Machine-learning estimates for materials that may not exist:

We ran ML-HSE on weberite-type Ag2AlF7Zn and found that its electronic dielectric constant is 2.4.
When Ca2Cl2H4Sr in I4/mmm, tetragonal is calculated with ML-r²SCAN, the ε_elec from r2SCAN is 3.6.
We ran ML-r²SCAN on GeAsSe in P21/c and found that its ε_elec from r2SCAN is 9.
We ran ML-HSE on dysprosium vanadate in P21, monoclinic and found that its electronic dielectric constant is 4.2.
We ran ML-r²SCAN on CdCu2PSe4 in I-42m, tetragonal and found that its electronic dielectric constant is 10.
When Cs2ZnI4 in Pnma is calculated with ML-HSE, the electronic dielectric constant is 3.3.
We ran ML-r²SCAN on BiCd2O6Y in P21/c, monoclinic and found that its electronic dielectric constant is 5.0.
When In2O7W in P-1, triclinic is calculated with ML-r²SCAN, the ε_elec from r2SCAN is 4.4.
When AuLaN2O6 in C2/c, monoclinic is calculated with ML-HSE, the electronic dielectric constant is 3.1.
When As4B2Se12SnTi in C2/c, monoclinic is calculated with ML-r²SCAN, the ε_elec from r2SCAN is 11.
When CaCrHfLaO6 in Pc, monoclinic is calculated with ML-r2SCAN+U and HSE06, the electronic dielectric constant is 4.4.
We ran ML-r²SCAN on MgHgSi2Sb4 in I-4 and found that its ε_elec from r2SCAN is 15.